# ML estimates for materials that may not exist

Zr6Sc2InAsIr (P1) by ML-r2SCAN -> elastic modulus c33 165 GPa
rhombohedral SrHfAs₂ (R3̄m, no. 166) by ML-r2SCAN -> elastic modulus c33 129 GPa